PbI2 monolayer in contact with Ir(111) by ML-r2SCAN+rVV10 with HSE06 band edges (remark: this method failed a lab check) -> n-type barrier height 0.38 eV
monolayer MoSSe (S side down) on HfSiS by ML-r2SCAN+rVV10 -> ideal work of separation (unrelaxed) 0.30 J m-2
C14H8Cl4K2O5 (C2/c) by ML-HSE06 -> ion-clamped dielectric constant 2.64
BaCu3NiP4PbO17 (P3) by ML-HSE06 -> predicted electronic band gap 2.59 eV